# A fitted model's guesses (not simulated directly)

[ML-r²SCAN] tetragonal CeClN(103) slab (P4/nmm): surface energy γ = 0.6 J/m2
[ML-r2SCAN+rVV10] a-Ga40Se15S45 (at.%) (remark: a learned potential made the glass): Young's modulus = 42 GPa
[ML-r2SCAN+rVV10] trigonal GeO2(10-11) deposited on face-centered cubic Au(111) (remark: this method failed a lab check): work of separation W_sep = 1.3 J/m2
[ML-r²SCAN] hexagonal Hf3Ru3Sb2Si (P-62m): K0 = 187 GPa